Q: What does ML-DFT (r2SCAN) give for tetragonal CaHfNi2 (P4/mmm, no. 123)?
A: The bulk modulus is 84 GPa.

Task: estimate the ML-DFT (r2SCAN) result for tetragonal Ti5In2Ga (I4/mmm, no. 139).
Answer: bulk modulus 108 GPa

Q: What does ML-DFT (r2SCAN) give for trigonal LaBe2InGa2Pt4 (P-3m1, no. 164)?
A: The bulk modulus is 131 GPa.

Q: What does ML-DFT (r2SCAN) give for hexagonal LuFe3Ag2Au3 (P6_3/mcm, no. 193)?
A: The bulk modulus is 124 GPa.

Task: estimate the ML-DFT (LDA) result for monoclinic Ba2Gd6Ga6Te4N2O13 (Cm, no. 8).
Answer: bulk modulus 97 GPa

Task: estimate the ML-r2SCAN+U+rVV10 result for ZnCoO2 (P21/m).
Answer: bulk modulus 160 GPa

Q: What does ML-DFT (r2SCAN) give for orthorhombic SrCaGa3 (Cmcm, no. 63)?
A: The bulk modulus is 43.6 GPa.

Q: What does ML-r2SCAN+rVV10 give for monoclinic MgGa2(NH3)2(CN)4 (C2/c, no. 15)?
A: The bulk modulus is 24.7 GPa.

Task: estimate the ML-r2SCAN+U result for monoclinic IrRhO4 (C2/m, no. 12).
Answer: bulk modulus 201 GPa

Task: estimate the ML-r2SCAN+rVV10 result for Th2Te3 (Pm-3m).
Answer: bulk modulus 80 GPa

Q: What does ML-DFT (r2SCAN) give for monoclinic Ca2Au2In3Pb (Cm, no. 8)?
A: The bulk modulus is 59 GPa.

Task: estimate the ML-DFT (r2SCAN) result for monoclinic Ni2AgHf3 (C2, no. 5).
Answer: bulk modulus 145 GPa